These calculated values have been blurred a little, so none is exact.

The predicted valence band step from Ba0.5Pb0.5TiO3 to Ca0.5Pb0.5SnO3 for the interface of CaxPb1−xSnO3 (x = 0.5) with BaxPb1−xTiO3 (x = 0.5), pseudomorphic on SrTiO3(001), using approximate dielectric-dependent hybrid + SOC, is -0.31 eV.
For the conduction band step from PbS to SiC2N4 for a SiC2N4 (100)/PbS (100) heterostructure, the approximate r2SCAN+rVV10 with HSE06 band edges value is 2.05 eV.
At the approximate r²SCAN level, the segregation energy at the most favorable site for K solute in Mo at 400 K is -2.7 eV.
Turning to a fluorine atom occupying an oxygen lattice site adjacent to a tin vacancy in tetragonal rutile tin(IV) oxide (remark: F_O–v_Sn can rearrange into a lower defect), the approximate r²SCAN minimum energy found with respect to the nearest pair for charge -3 and defect–defect distance 3.81 Å amounts to about 1.4 eV.
Using approximate r2SCAN (VASP, relaxed, k points: 4, spin orbit: False), we find that the dopant segregation energy referenced to the bulk for Sb substituting for Si in plane 2 (site 1, 4 Si neighbors) at the a-Ti0.50Si0.50/Si interface, sample 1 is about -0.60 eV.
At the approximate r²SCAN level, the charge-state transition level (−1/+1) referenced to the VBM for an interstitial hydrogen atom adjacent to interstitial oxygen in bixbyite indium sesquioxide (Ia-3, no. 206) is 1.22 eV.
Note that the approximate r²SCAN peak energy of the highest guest-atom jump for the phosphorus–vacancy pair moving on the tellurium sublattice in cubic CdTe (cadmium(II) telluride) (F-43m, no. 216, zinc-blende, +1 charge state) is 2.59 eV.
The valence band step from WSeTe to Mo0.5W0.5Se2 for 1L-WSeTe/1L-MoxW1−xSe2 (x = 0.5) (remark: this method failed a lab check: barrier for holes), according to approximate r2SCAN+rVV10 with HSE06 band edges, is about -1.41 eV.
Approximate HSE predicts the migration barrier along [0 0 1] for the zirconium–vacancy pair moving on the hafnium sublattice in monoclinic HfO2 (hafnium dioxide) (P21/c, no. 14, monoclinic, -4 charge state) to be 2.64 eV.
What does approximate r²SCAN give for the peak energy of the highest guest-atom jump of the fluorine–vacancy pair moving on the oxygen sublattice in monoclinic ZrO2 (zirconium oxide) (P21/c, no. 14, monoclinic, +3 charge state) (remark: The guest and the vacancy have formal charges of one sign, so they may repel, and be kept together only by the definition)? 0.90 eV.
Approximate HSE association energy (> 0 is attractive) for N_O^{+3} + Zr_Al^{+1} → (N_O–Zr_Al)^{+4} for a nitrogen atom occupying an oxygen lattice site adjacent to a zirconium atom occupying an aluminum lattice site in α-aluminium oxide (remark: N_O–Zr_Al(+4) may not be converged; the host may rearrange around N_O–Zr_Al(+4)): -0.85 eV.
With exchange and correlation described by approximate HSE, the charge-state transition level (0/+1) referenced to the VBM for a carbon atom occupying a nitrogen lattice site adjacent to a carbon atom occupying a nitrogen lattice site in hexagonal boron nitride is -0.32 eV.
In approximate HSE06 + SOC, the conduction band step from ZnS0.25Se0.75 to Zn0.125Mg0.875S associated with the interface of ZnS1−xSex (x = 0.75) with ZnxMg1−xS (x = 0.125), pseudomorphic on GaAs(001) is about 0.46 eV.
The approximate HSE06 + SOC functional places the conduction band step from Al0.4375Ga0.5625As to AlAs0.875Sb0.125 for the interface of AlxGa1−xAs (x = 0.4375) with AlAs1−xSbx (x = 0.125), pseudomorphic on GaAs(001) at about -0.31 eV.
For the migration barrier along [1 -1 -1] of S migration by the interstitial mechanism in Y3Al5O12 (Ia-3d, garnet, charge -2) (remark: r2SCAN's barrier changed by +0.52 eV from the smaller supercell to the larger, so it may not be converged in the cell's size; In r2SCAN a form with the displaced host atom further from the guest, or the host further rearranged, lies up to 0.4 eV below the lowest compact form), approximate HSE yields about 1.68 eV.
The association energy (> 0 is attractive) for neutral defects for a silicon vacancy adjacent to an interstitial oxygen atom in zinc-blende Si0.5Ge0.5 (ordered arrangement of the alloy atoms) (remark: v_Si–O_i(0) can rearrange into a lower defect), according to approximate HSE, is about 0.7 eV.
Based on approximate r²SCAN, the formation energy ΔEf per vacancy for the silicon–vacancy pair moving on the tungsten sublattice in cubic W (wolfram) (Im-3m, no. 229, bcc) is estimated at about 3.79 eV.
Note on the manganese–vacancy pair moving on the tantalum sublattice in cubic Ta (elemental tantalum) (Im-3m, no. 229, bcc): 3D migration barrier with approximate r²SCAN is about 0.85 eV.
